Machine-learning estimates, not calculations

formula	space group	system	method	remark	result
sapphire (Al2O3)	-	complex of Ti at an Al site and a F interstitial	estimated HSE06	-	complex binding energy with E_F at mid-gap 1.1 eV
MoS2	-	interstitially diffusing Ni in charge state +1, bulk 2H	estimated r2SCAN	-	migration barrier 0.75 eV
hafnon, HfSiO4	-	nearest-neighbour pair of Ge substituting for Si and F substituting for O	ML-estimated HSE06	-	energy lowering upon pairing, F_O(+1) + Ge_Si(0) → F_O–Ge_Si(+1) 0.24 eV
hexagonal GaN	-	Ga_i defect and substitutional As on the Ga site on neighbouring sites	ML-estimated HSE06	shallow levels aren't counted	position of the +5/+3 level above the VBM 0.6 eV
InGaZnO4	P2/m	Re on Ga's site next to a vacancy of Ga, an ordered alloy	ML-predicted HSE06	-	binding energy, neutral complex from neutral partners 5.79 eV
wurtzite ZnO	P63mc	interstitial C and a single Si atom replacing Zn side by side	surrogate HSE06	shallow levels aren't counted	distance of the +4/+3 level below the conduction band 2.26 eV
zinc-blende ZnSe	-	-1 state of the Fe_Zn–V_Zn complex	ML-r2SCAN	-	long-range migration barrier 1.39 eV
3C-SiC	-	K at an interstitial site directly beside the N-on-C substitution	ML-estimated HSE06	-	binding energy (positive if they attract) (N_C(+1) + K_i(+1) + 2 e⁻ → N_C–K_i(0)) -0.16 eV
zinc-blende GaP	-	Cu_Ga-Zn_Ga pair	ML-HSE06	-	charge-conserving binding energy for Cu_Ga(-1) + Zn_Ga(-1) → Cu_Ga–Zn_Ga(-2) -0.2 eV
β-Ga2O3	-	I_O + V_O complex carrying total charge +3	estimated r2SCAN	-	migration energy 2.74 eV
HfZrO4	Pc	Hf monovacancy and substitutional Se on the O site side by side, an ordered alloy	ML-estimated HSE06	-	binding energy with the Fermi level at mid-gap 2.24 eV
HfO2	-	Au on interstitial sites [+2], polar orthorhombic	ML-predicted r2SCAN	-	energy barrier for diffusion (excluding formation) 1.72 eV